Surrogate-model predictions for real and hypothetical materials

Crystal & Symmetry & Functional & Remark & Estimated band-gap energy [eV] \\
\hline
tetragonal iron trigallide (FeGa$_3$) & P4$_2$/mnm & ML-HSE & - & 0.93 \\
Ca3MgZn3CuO8 & P4/mmm & ML-DD-r²SCANH with spin-orbit coupling & - & 2.57 \\
trigonal Cl6 Er1 Mg1 Rb1 & P312 & ML-HSE & 4f levels left out & 6.77 \\
CaSnO3 & P21/c & ML-HSE & - & 4.22 \\
NaCaBiWO6 & Cc & ML-HSE & - & 4.18 \\
CaSrZnS3 & Pnma & ML-HSE & - & 3.43 \\
monoclinic Cr2 Fe1 Ga1 O6 & P2$_1$/c & ML-HSE & - & 3.22 \\
C19H16ClNO3 & P21 & ML-HSE & - & 3.86 \\
monoclinic Pt1 S4 Se2 Ta2 & C2/m & ML-HSE & - & 0.00 \\
rhombohedral O3 Sc1 Y1 & R$\bar{3}$ & ML-HSE & - & 6.32 \\
trigonal Li2 O4 Rb2 Sn1 & P3m1 & ML-HSE & - & 4.17 \\
monoclinic Ga1 N2 S2 Sc5 Zn1 & P2/m & ML-HSE & - & 0.00 \\
tetragonal Ba11 Bi4 La3 P12 Pa3 & P4$_1$ & ML-HSE & - & 0.47 \\
MgAl2SnP4 & I-42m & ML-HSE & - & 2.26 \\
triclinic C$_{22}$H$_{16}$N$_6$O$_{10}$Zn & P$\bar{1}$ & ML-HSE & - & 3.27 \\
monoclinic Cl2 H3 I1 N6 Pd24 & P2$_1$/c & ML-HSE & - & 0.00 \\